Estimates for ideal, clean interfaces

Q: What does surrogate r2SCAN+rVV10 give for hexagonal cadmium(10$\bar{1}$0) grown on tetragonal Nb$_{3}$B$_{2}$(100)?
A: The work of separation is 2.65 J/m².

Q: What does surrogate r2SCAN+rVV10 give for cubic ZrIr$_{3}$(100) grown on hexagonal tungsten carbide (10$\bar{1}$0)?
A: The work of separation is 6.28 J/m².

Q: What does surrogate r2SCAN+rVV10 give for cubic silver(100) grown on cubic TiW(110) [bcc (110)]?
A: The work of separation is 2.99 J/m².

Q: What does surrogate r2SCAN+rVV10 give for hexagonal Hf$_{5}$Ge$_{3}$(10$\bar{1}$0) grown on orthorhombic Bi$_{2}$Al$_{4}$O$_{9}$(010) (remark: this method failed a lab check: work of separation)?
A: The work of separation is 2.86 J/m².

Q: What does surrogate r2SCAN+rVV10 give for orthorhombic BaPd(010) grown on tetragonal zirconium silicate (110) (remark: this method failed a lab check: work of separation)?
A: The work of separation is 0.71 J/m².

Q: What does surrogate r2SCAN+rVV10 give for thallium(0001) on rock salt-structured lithium fluoride (110) (remark: this method failed a lab check: a work of adhesion's change between two substrates)?
A: The work of separation is 0.35 J/m².

Task: estimate the surrogate r2SCAN+rVV10 result for cobalt(0001) on Sn-terminated 211 MAX-structured titanium tin carbide (0001) (remark: this method has passed no lab check, and failed one on pairs that react).
Answer: work of separation 3.13 J/m²

Q: What does surrogate r2SCAN+rVV10 give for cubic LaZn(110) grown on orthorhombic antimony trisulfide (101) (remark: this method failed a lab check: work of separation)?
A: The work of separation is 2.08 J/m².